ZrCr2 on Si(111); ML-r2SCAN with HSE06 band edges (remark: this method failed a lab check); hole injection barrier: 0.8 eV
MgIrRh2 (P4/mmm, tetragonal); ML-r2SCAN; minimum unscreened plasma energy over polarizations: 5.4 eV
Au15Pt3Al9Y20 (Pca21, orthorhombic); ML-r2SCAN; atomisation energy per atom: 4.8 eV atom⁻¹
Li2Sr2Mg2SiTeS2 (P-3m1); ML-DD-r2SCANH with spin-orbit coupling; bandgap difference (lowest direct − fundamental, DD-r2SCANH): 0.80 eV
ScP (Pnma, orthorhombic); ML-r2SCAN; C66: 72 GPa
AuK3O2 (P42/mnm, tetragonal); ML-r2SCAN; energy separation between the two highest valence bands: 0.00 eV
ZrTe3 (001) on MoSi2 (001); ML-r2SCAN+rVV10; shortest distance across the interface: 2.7 angstrom
Sr2AlNi2 (P4/mbm); ML-r2SCAN; hydrostatic bulk modulus: 45 GPa